Approximate values: calculated results with some random noise added.

The approximate HSE06 hybrid DFT number for the double acceptor level (-/2-) below E_c of N(Se)-V(Se) in 2H-WSe₂ (remark: N_Se–v_Se(-2) has its parts in two layers) is about -0.2 eV.
Property: E(solute at interface) − E(solute in bulk Si₀.₂₅Ge₀.₇₅); system: substitutional As on Ge or Si sites at the Ge/Si₀.₂₅Ge₀.₇₅(001) interface (1.59×10¹⁴ per cm²) (remark: the alloy is an ordered stand-in); approximate r2SCAN meta-GGA value: about 0.0 eV.
According to approximate HSE06 hybrid DFT, the partitioning energy (bulk AlAs minus bulk GaAs) for silicon substituted for aluminum or gallium at the interface between AlAs and the GaAs(001) substrate (1.56×10¹⁴ per cm²) equals about 0.1 eV.
The short answer is that the approximate r2SCAN+rVV10 with HSE06 band edges barrier height for holes going from CdZnTe₂ to Te for P-4m2 CdZnTe2(001) [zincblende (100)] on P3121 Te(10-10) is about -0.2 eV.
With approximate r2SCAN meta-GGA, the partition energy in Si₀.₅Ge₀.₅ relative to Si for Be substituting for Ge or Si at the Si₀.₅Ge₀.₅/Si(111) heterointerface (1.95×10¹⁴ per cm²) (remark: the alloy is an ordered stand-in) is -0.7 eV.
In approximate r2SCAN meta-GGA, the migration energy for two-dimensional diffusion in the (0 0 1) plane associated with interstitial titanium diffusion in YOF (R3̄m, no. 166, rhombohedral, q=+2, unpaired electrons: 2) (remark: 1 of the search's elastic bands or relaxations gave no result, which could hide a lower path; r2SCAN's barrier changed by +0.44 eV from the smaller supercell to the larger, so it may not be converged in the cell's size; In r2SCAN the search met a form with two or more host atoms on other elements' sites, 3.8 eV under the path's top) is 4.74 eV.
